Machine-learning estimates for materials that may not exist (not calculations).

Within ML-DFT-r2SCAN, H19C16NO3 in P1, No. 1 is found to have a c_V(298 K) of 1.21 J/g·K.
Within ML-DFT-r2SCAN, LaPt3 in Pm-3m is found to have a c_V(298 K) of 0.135 J/g·K.
La1 O3 Y1 in C2/c, No. 15 was studied in ML-DFT-r2SCAN, where its c_V(298 K) equals 0.379 J/g·K.
Within ML-DFT-r2SCAN, Hf2 O8 Sn1 Ti1 in P2_1/c, No. 14 is found to have a c_V(298 K) of 0.345 J/g·K.
Within ML-DFT-r2SCAN, Ba1 Ir1 O6 Sr3 in R-3c, No. 167 is found to have a c_V(298 K) of 0.344 J/g·K.
Ge2 K2 O7 Pb2 in P-3, No. 147 was studied in ML-DFT-r2SCAN, where its c_V(298 K) equals 0.348 J/g·K.
Within ML-DFT-r2SCAN, Ga2 K3 O6 Sc1 in Pnnm, No. 58 is found to have a c_V(298 K) of 0.613 J/g·K.
Within ML-r²SCAN+U, Al1 Mo1 O6 Sr2 in I4/mmm, No. 139 is found to have a c_V(298 K) of 0.489 J/g·K.
Bi6 Cl3 Ga1 La2 O12 in C2, No. 5 was studied in ML-DFT-r2SCAN, where its c_V(298 K) equals 0.270 J/g·K.
Within ML-DFT-r2SCAN, Ag1 Cr2 S4 in P2/m, No. 10 is found to have a c_V(298 K) of 0.463 J/g·K.
Within ML-DFT-r2SCAN, TiB2 in P6/mmm is found to have a c_V(298 K) of 0.627 J/g·K.
Within ML-DFT-r2SCAN, Cd2 Cs2 F18 Hf2 Re1 in Cmcm, No. 63 is found to have a c_V(298 K) of 0.387 J/g·K.
Within ML-r²SCAN+rVV10, HgCoAsSe in P-1 is found to have a c_V(298 K) of 0.224 J/g·K.
Within ML-DFT-r2SCAN, Mn5Cr5Ge3P3 in P63/mcm is found to have a c_V(298 K) of 0.427 J/g·K.
Within ML-DFT-r2SCAN, H4 Li1 N2 O6 Rb1 S2 in P2_1, No. 4 is found to have a c_V(298 K) of 0.771 J/g·K.
Within ML-DFT-r2SCAN, Ca4 Na1 S4 Si1 in Pban, No. 50 is found to have a c_V(298 K) of 0.677 J/g·K.